nickel metaphosphate (NiP2O6) [P-1, #2], (110)-oriented surface, from the bulk band edges
functional: ML-HSE
E_vac − E_VBM: 9.2 eV

SnNi14CoTh16N32 [I4/m], neutral N vacancy, N-rich
functional: ML-r²SCAN
formation enthalpy: 0.5 eV

In0.5Al0.4375Ga0.0625As/In0.75Ga0.25As0.1875Sb0.8125 heterostructure (substrate: GaP0.375Sb0.625(001))
functional: ML-HSE06 + spin-orbit coupling
remark: this method failed a lab check
band offset VBM(In0.5Al0.4375Ga0.0625As) − VBM(In0.75Ga0.25As0.1875Sb0.8125): -1.2 eV

Ga2FeCu4Ti [P4/mmm, #123]
functional: ML-r²SCAN
ΔH_f: -0.1 eV per atom

TaGeSi [P63/mmc], (10-11) surface
functional: ML-r²SCAN
work function Φ: 4.6 eV

SnNi9Mg15Na2 [P-1, #2]
functional: ML-r²SCAN
bulk elastic modulus: 56 GPa

FeNa2KO3 [Pnma, #62], (001)-oriented surface, from the bulk band edges
functional: ML-r²SCAN+U
E_vac − E_VBM: 2.8 eV

monolayer PbI2/NbN (100)
functional: ML-r²SCAN+rVV10
unrelaxed W_sep: 1.0 J/m2

Ni on 6H-SiC (000-1)
functional: ML-r²SCAN with HSE06 band edges
remark: this method failed a lab check
electron barrier height: 1.1 eV

two-layer CrPSe3
functional: ML-r²SCAN+rVV10
remark: this method failed a lab check
work of separation W_sep: 0.29 J/m2

Sr0.5Pb0.5Zr0.25Ti0.75O3/LaScO3 heterostructure (substrate: LSAT(001))
functional: an ML model of a dielectric-dependent hybrid + spin-orbit coupling
remark: this method failed a lab check
band offset VBM(Sr0.5Pb0.5Zr0.25Ti0.75O3) − VBM(LaScO3): 1.0 eV

K3TlSeSCO3 [P1, #1]
functional: ML-GW (G0W0@HSE06)
predicted energy gap: 4.2 eV